Predictions of a model fitted to DFT for known or invented materials (not simulated directly).

Q: What does ML-DFT-r2SCAN give for Mg6TiIn6Rh4Au in P3m1, #156?
A: The estimated band gap is 0.00 eV.

Q: What does ML-DFT-r2SCAN give for Pt4PTeSe2 in P2/m, #10?
A: The estimated band gap is 0.00 eV.

Task: estimate the ML-r2SCAN+rVV10 result for AuSe in Cmcm, #63.
Answer: estimated band gap 0.00 eV

Task: estimate the ML-r2SCAN+rVV10 result for KTaP2 in P-4m2, #115.
Answer: estimated band gap 0.05 eV

Task: estimate the ML-r2SCAN+rVV10 result for NaLi3Sr2S4 in P4/nmm.
Answer: estimated band gap 3.26 eV

Q: What does ML-DFT-r2SCAN give for Hf21Ta5Ge22Pd14 in P63/mmc, #194?
A: The estimated band gap is 0.00 eV.

Q: What does ML-DFT-r2SCAN give for UNiRu2 in P4/mmm, #123?
A: The estimated band gap is 0.00 eV.

Task: estimate the ML-DFT-r2SCAN result for SrGaSi in P63/mmc, #194.
Answer: estimated band gap 0.00 eV

Task: estimate the ML-DFT-r2SCAN result for Co3MoTeO8 in P21212, #18.
Answer: estimated band gap 1.07 eV

Task: estimate the ML-DFT-r2SCAN result for Ca2MgSn9 in P4/mmm, #123.
Answer: estimated band gap 0.00 eV

Task: estimate the ML-DFT-r2SCAN result for NiRu2Rh3 in P4/mmm, #123.
Answer: estimated band gap 0.00 eV

Q: What does ML-DFT-r2SCAN give for Sc2Al7In6Ag6 in P-3, #147?
A: The estimated band gap is 0.00 eV.